Surrogate-model predictions

| formula | space group | case | method | remark | result |
|---|---|---|---|---|---|
| 4H-SiC | P6₃mc | Cuᵢ-Ti_Si pair | ML-predicted HSE06 | - | binding energy (positive if they attract) (Ti_Si(0) + Cu_i(0) → Ti_Si–Cu_i(0)) 0.92 eV |
| monoclinic ZrO₂ | P2₁/c | La_Zr-K_Zr pair | ML-HSE06 | - | binding energy (positive if they attract) (between neutral defects) 0.96 eV |
| ferroelectric orthorhombic HfO₂ | - | Zr_Hf-In_Hf pair | ML-estimated HSE06 | - | binding energy (positive if they attract) (In_Hf(+1) + Zr_Hf(0) → In_Hf–Zr_Hf(+1)) 0 eV |
| TiO₂ | I4₁/amd | fluorine–vacancy pair moving on the oxygen sublattice, anatase, +1 charge state | estimated HSE06 | - | migration barrier 2.44 eV |
| Si-I | - | Niᵢ-Liᵢ pair | ML-HSE06 | - | binding energy (positive if they attract) (Li_i(+1) + Ni_i(0) → Li_i–Ni_i(+1)) 0.08 eV |
| alpha-Al₂O₃ | - | Sn_Al-Ge_Al pair | estimated HSE06 | shallow levels aren't counted | transition level above valence band (-2/-4) 7.93 eV |
| β-Si₃N₄ | - | Kᵢ-Mg_Si pair | estimated HSE06 | - | binding energy (positive if they attract) (Mg_Si(-1) + K_i(+1) → Mg_Si–K_i(0)) 1.09 eV |
| wurtzite GaN | - | Zn_Ga-Re_Ga pair | ML-HSE06 | shallow levels aren't counted | transition level above valence band (+2/+1) 1.1 eV |
| ZB InP | - | Y_In-C_P pair | surrogate HSE06 | shallow levels aren't counted | transition level above valence band (0/-1) 0.06 eV |
| A-type La₂O₃ | - | Vac_O-C_O pair | surrogate HSE06 | - | binding energy (positive if they attract) (between neutral defects) 2.36 eV |
| wurtzite AlN | P63mc | Nb on Al's site next to Sb on Al's site | ML-HSE06 | - | binding energy (positive if they attract) (Nb_Al(+1) + Sb_Al(+1) → Nb_Al–Sb_Al(+2)) 0.34 eV |
| monoclinic Ga₂O₃ | - | Sn_Ga-Mo_Ga pair | ML-HSE06 | - | binding energy (positive if they attract) (Mo_Ga(+1) + Sn_Ga(+1) → Mo_Ga–Sn_Ga(+2)) -0.37 eV |